Neural-network predictions for known or invented materials (not calculations)

When the (2 1 1) facet of Ra2Pa2O7 (Imma, orthorhombic) (from the bulk band edges) is calculated with ML-HSE06, the ionization potential (IP) is 5.57 eV. When Si0.7B0.25Ca0.05O1.82 glass is calculated with ML-r²SCAN+rVV10 (remark: a learned potential made the glass), the energy of formation ΔE_f is -2.89 eV atom⁻¹. We ran ML-r²SCAN with HSE06's shift on Te0.59Sn0.25W0.16 glass (remark: a learned potential made the glass; this method failed a lab check) and found that its estimated E_Tauc is 0.73 eV. When the (11-1) surface of Pb4Sn2TaSbO13 (P21) is calculated with ML-r2SCAN, the ionization potential (IP) is 5.85 eV. We ran ML-r²SCAN+rVV10 on the (210) surface of Li3PSe4 (Pna21) and found that its surface energy is 0.36 J m⁻². We ran ML-r²SCANh on LiScSiO4 (Pnma, orthorhombic) and found that its optical permittivity ε_opt is 3.08. When Sr6Ta2O11 (P1, triclinic) is calculated with ML-r2SCAN, the m_h is 11.0 m_0. When the Y3Ta/ZrO2 interface is calculated with ML-r2SCAN (remark: a learned potential made the glass), the unrelaxed W_ad is 4.51 J m⁻². We ran ML-r²SCAN+rVV10 on ZnGaAsTe (R3m, rhombohedral) and found that its estimated energy gap is 0.65 eV. When Ni2Ir3Pt2Rh3N10 (P312, trigonal) is calculated with ML-r²SCAN, quasi-harmonic to first order, the r²SCAN orientation-averaged coefficient of linear thermal expansion at 300 K is 5.3 ppm/°C. We ran ML-r²SCAN on a learned potential's paths on Ti migration by the interstitial mechanism in TiSiO4 (I-4m2) (charge: 4, path: the easiest) and found that its migration energy barrier is 1.95 eV. When TiGeSe (2L) is calculated with ML-r²SCAN+rVV10 (remark: this method failed a lab check), the separation work is 0.465 J m⁻².